According to ML-r2SCAN+rVV10, Mn₄As₂Ir₃Rh₃ (P2₁/m) has a formation energy of -0.41 eV/atom.

At the ML-r2SCAN with hybrid band edges level, amorphous Al0.5Pr0.5O1.29As0.14 on 4H-SiC (remark: a learned potential made the glass; this method failed a lab check; 4f levels left out) shows an electron barrier of 0.54 eV.

At the ML-hybrid DFT (HSE06) level, ZnGaF₅ (C2/c) shows a predicted band gap of 6.70 eV.

According to ML-r2SCAN+rVV10, a neutral vacant S site in TlCoZrS₃ (P2₁/m) (sulfur chemical potential at its upper limit) has a formation energy of 3.16 eV.

According to ML-DFT (r2SCAN), Sc₂Cr₃O₁₂ (Cc) has an electronic permittivity by r2SCAN of 3.77.

According to ML-DFT (r2SCAN), Li₈SiGe₃O₁₂ (P2₁) has a mean lattice thermal conductivity with one isotope of each element at 300 K by the Boltzmann equation in r2SCAN of 7.8 W/(m K).

At the ML-r2SCAN+U level, Fe7Si3O10(OH)8 (P1) shows a shear modulus of 30.0 GPa.

At the ML-r2SCAN+rVV10 level, 1L PtSe₂ contacted by VSe₂ shows a unrelaxed work of separation of 0.30 J/m².